Surrogate-model predictions

With ML-estimated HSE06, we obtain for a complex of the O vacancy and an extra, interstitial Cr atom in ferroelectric orthorhombic HfO2 (remark: shallow levels aren't counted) a +1/0 thermodynamic level below the CBM of 2.1 eV.